A fitted model's guesses (not simulated directly).

[ML-r2SCAN+rVV10] trigonal BaCaPbS3 [#156]: estimated electronic band gap = 2.25 eV
[ML-DFT-r2SCAN] monoclinic Cu2CdSnTe3S [#8]: static ε_r = 15.8
[ML-r2SCAN+rVV10] ML α-In2Se3 (octahedral In down) supported on W(110): unrelaxed interfacial cleavage energy = 5.17 J/m2
[ML-r2SCAN with HSE06's shift] a-La6Ge30As34Se30 (remark: a learned potential made the glass; this method failed a lab check): estimated Tauc gap = 0.94 eV
[ML-DFT-r2SCAN] NH4PO2F2 [Pnma]: electron effective mass m* = 0.57 mₑ
[ML-DFT-r2SCAN] hexagonal V4CrSi16Mo3 [#173]: bulk modulus K = 191 GPa
[ML-r2SCAN with HSE06 band edges] ferroelectric orthorhombic zirconia, Li in an interstitial position (remark: further charges may be stable): transition level ε(0/1+) measured from the VBM = 4.88 eV
[ML-r2SCAN+rVV10] amorphous Hf78Y15Al7 oxynitride with 33% N (remark: a learned potential made the glass): E = 152 GPa
[ML-DFT-r2SCAN] crystalline MoWC2 on amorphous Al2O3 (remark: a learned potential made the glass): work of separation with slabs frozen at the interface geometry = 0.96 J/m2
[ML-r2SCAN+rVV10] orthorhombic ordered Ga0.25Al0.75Sb [#31], temp. 300 K: κ_lat without phonon-isotope scattering = 34 W/(m K)
[ML-DFT-r2SCAN] Ta8Fe8Cu7PdPt7Au [P1]: plasma frequency ω_p = 2.18 eV
[ML-r2SCAN+rVV10 with HSE06 band edges] P63/mmc MgMoN2(10-12) on Fd-3m Ge(100), fit 3: barrier height for holes going from the film to the substrate = -0.13 eV
[ML-DFT-HSE06] Nb7SbN2O14 [R3m], (01-12) surface, from the bulk band edges: valence band maximum below the vacuum level = 5.11 eV
[ML-DFT-r2SCAN] monoclinic TlPt8Al2 [#12]: plasma frequency ω_p = 3.54 eV
[ML-DFT-r2SCAN] hexagonal YAlS3 [#169]: hole effective mass m_h* = 2.31 mₑ
[ML-DFT-r2SCAN] orthorhombic SrCaCuAs2 [#36]: estimated electronic band gap = 0.00 eV
[ML-DFT-r2SCAN] a-Ge18Sb39Te17Se26 (remark: a learned potential made the glass): static dielectric constant = 33.0
[ML-r2SCAN+rVV10] a-Ge9Sb17Te66Se8 (remark: a learned potential made the glass): volumetric mass density = 5.63 g/cm³
[ML-DFT-r2SCAN] monoclinic strontium dialuminate [#15], pair of Al_Sr and Sr_Al antisite defects, charge: 0: formation energy of a pair of neighbouring anti-site defects = 5.21 eV
[ML-DFT-r2SCAN] Ag6ZnSn [Amm2], (100) surface: electron work function = 4.42 eV
[ML-HSE06 with spin-orbit coupling where it matters, over all directions] triclinic NiSi3P4 [#2]: electron effective mass m* = 0.38 mₑ
[ML-r2SCAN and r2SCAN+rVV10] monoclinic In2BAs2N [#15]: static ε_r = 14.9
[ML-DFT-r2SCAN] orthorhombic La4Mg7CuAg9Pt [#44]: plasma frequency ω_p = 3.52 eV
[ML-DFT-r2SCAN] C8H16N2S4 [P21/c], (11-1) surface: valence band maximum below the vacuum level = 5.16 eV